1. HfCo2 (space group P63/mmc): ML-PBEsol + SOC resistivity ρ at 300 K 68 μΩ·cm
2. La8CoRhIr2 (space group P2/m): ML-DFT-PBEsol resistivity ρ at 300 K 75 μΩ·cm